Machine-learning estimates (not calculations).

Calculations on LaFe₃IrAs₁₂ (space group R3̄) with ML-DFT-r2SCAN yield a clamped-ion permittivity ε∞ computed with the r2SCAN functional of 25.4.
With ML-DFT-r2SCAN, we obtain for a dilute Sc impurity in Hf (space group P6/mmm) an enthalpy of solution from the pure element of 0.03 eV.